# Estimates from a network trained on simulations for materials that may not exist

ML-r²SCAN gives the (100) surface of BaZnSb2O5 [I-4c2] (from the bulk band edges) an ionization energy of 5.6 eV.
ML-HSE predicts that As3GeKNa4(101) [#62] (from the bulk band edges) has an ionization energy of 3.0 eV.
ML-r²SCAN gives InO8P2Sc(112) [#119] (from the bulk band edges) an ionization energy of 8.2 eV.
ML-HSE gives the (001) surface of RuTe2 [Pnnm] (from the bulk band edges) an ionization energy of 4.8 eV.
ML-r²SCAN gives CaNbO4(001) [#2] (from the bulk band edges) an ionization energy of 7.8 eV.
ML-HSE gives the (001) surface of Ba3Ag2TeSe4I6 [C2/c] (from the bulk band edges) an ionization energy of 5.8 eV.
ML-r²SCAN predicts that AsFHgMgO4(110) [#15] (from the bulk band edges) has an ionization energy of 8.0 eV.
ML-r2SCAN+rVV10 gives Ag11Ge6Hg6S24Sb(1-11) [#1] (from the bulk band edges) an ionization energy of 5.8 eV.
ML-r²SCAN predicts that the (201) surface of BiIn3Se6 [P21/m] (from the bulk band edges) has an ionization energy of 5.9 eV.
ML-r2SCAN+rVV10 predicts that As2Ga2Sr(121) [#14] (from the bulk band edges) has an ionization energy of 4.2 eV.
ML-HSE gives CoK6Te4(11-20) [#186] (from the bulk band edges) an ionization energy of 3.4 eV.
ML-r²SCAN predicts that N2TiZn(100) [#33] (from the bulk band edges) has an ionization energy of 4.7 eV.
ML-r2SCAN+rVV10 gives Ge3Mg4Sb8Sn(110) [#122] (from the bulk band edges) an ionization energy of 4.8 eV.
ML-HSE gives C6Mg5N12Sn(10-14) [#144] (from the bulk band edges) an ionization energy of 6.1 eV.
ML-HSE predicts that Li2MnNaO4(120) [#31] (from the bulk band edges) has an ionization energy of 6.0 eV.
ML-r2SCAN+rVV10 predicts that BK3P2(001) [#15] (from the bulk band edges) has an ionization energy of 2.5 eV.